Surrogate-model predictions

ML-estimated HSE06 hybrid DFT predicts that the In(Zr)–W(Zr) complex in monoclinic zirconia has a binding energy (> 0 is attractive) for (In(Zr)-W(Zr))²⁺ formed from In(Zr)⁰ + W(Zr)²⁺ of 0.25 eV.
estimated HSE06 hybrid DFT gives the Sn(Si)–Fe(i) complex in silicon a binding energy (> 0 is attractive) for neutral defects of -0.01 eV.